Machine-learning estimates, not calculations

ML-estimated r²SCAN+rVV10 run on Fm-3m PbS(111) on F-43m InP(111)A finished: work of separation = 0.69 J/m²